Estimates for ideal, clean interfaces

According to ML-r²SCAN+rVV10, fcc Th(111) on top of TaN(10-11) [P-62m] has a work of separation of 3.34 J/m².
At the ML-r²SCAN+rVV10 level, Fm-3m Pt(100) on P-3m1 HfTe2(0001) shows a work of separation of 1.51 J/m².
According to ML-r²SCAN+rVV10, Ni(111) on RuB2(210) (ruthenium diboride structure) (remark: this method has passed no lab check, and failed one on pairs that react) has a work of separation of 4.03 J/m².
According to ML-r²SCAN+rVV10, γ′-Cu3Al(100) on top of C15 YNi2(111) has a work of separation of 3.23 J/m².
According to ML-r²SCAN+rVV10, fcc Ag(111) on top of cubic LaNi2(111) has a work of separation of 2.12 J/m².
According to ML-r²SCAN+rVV10, hexagonal ScB2(10-11) on top of cubic LiZn(110) has a work of separation of 2.27 J/m².
According to ML-r²SCAN+rVV10, hexagonal AuSn(10-10) on top of L12 Ni3Si(111) has a work of separation of 2.17 J/m².
According to ML-r²SCAN+rVV10, Ag(001) on a NbN(001) substrate (remark: this method has passed no lab check, and failed one on pairs that react) has a work of separation of 1.54 J/m².
At the ML-r²SCAN+rVV10 level, Cmcm VB(010) on Ibam SiS2(110) (remark: this method failed a lab check: work of separation) shows a work of separation of 1.91 J/m².
At the ML-r²SCAN+rVV10 level, cubic HfC(100) on top of orthorhombic Ag2SiO3(001) (remark: this method failed a lab check: work of separation) shows a work of separation of 1.77 J/m².
At the ML-r²SCAN+rVV10 level, cubic PbS(100) on top of trigonal Te(10-10) shows a work of separation of 0.33 J/m².
According to ML-r²SCAN+rVV10, cubic Pd3Sn(111) on top of fcc Co(111) has a work of separation of 3.18 J/m².
At the ML-r²SCAN+rVV10 level, orthorhombic Y3Ge5(001) on top of hexagonal Al5C3N(0001) (remark: this method failed a lab check: work of separation) shows a work of separation of 0.92 J/m².
According to ML-r²SCAN+rVV10, Fm-3m RbF(100) on Cmcm La3TaO7(001) has a work of separation of 0.55 J/m².
According to ML-r²SCAN+rVV10, R-3m KLaTe2(0001) on R-3 MgPdF6(0001) has a work of separation of 1.03 J/m².
At the ML-r²SCAN+rVV10 level, cubic FeRh(100) on top of orthorhombic ScAlN2(100) [wurtzite (11-20)] (remark: this method failed a lab check: work of separation) shows a work of separation of 2.61 J/m².
At the ML-r²SCAN+rVV10 level, Cmcm CaAg(010) on Fm-3m Rb2O(111) (remark: this method failed a lab check: work of separation) shows a work of separation of 0.61 J/m².
According to ML-r²SCAN+rVV10, CoAl(110) on a BaWO4(101) substrate (remark: this method failed a lab check: a work of adhesion's change between two substrates) has a work of separation of 0.46 J/m².
According to ML-r²SCAN+rVV10, cubic MgPd(110) on top of rhombohedral NaHoS2(10-14) (remark: this method failed a lab check: work of separation) has a work of separation of 0.95 J/m².
According to ML-r²SCAN+rVV10, perovskite Ti3AlC(100) on top of orthorhombic KAs(001) (remark: this method failed a lab check: work of separation) has a work of separation of 0.83 J/m².
According to ML-r²SCAN+rVV10, NiAl(110) on an Al-terminated AlB2(0001) substrate (remark: this method has passed no lab check, and failed one on pairs that react) has a work of separation of 2.87 J/m².
According to ML-r²SCAN+rVV10, rhombohedral LaCuO3(10-14) on top of orthorhombic MgSiN2(010) (remark: this method failed a lab check: work of separation) has a work of separation of 2.17 J/m².
According to ML-r²SCAN+rVV10, Fm-3m Rh(100) on P63/mcm Sc5Si3(0001) has a work of separation of 4.89 J/m².
At the ML-r²SCAN+rVV10 level, Fm-3m Co2MnSi(110) on Pnma Pd3B(001) shows a work of separation of 3.69 J/m².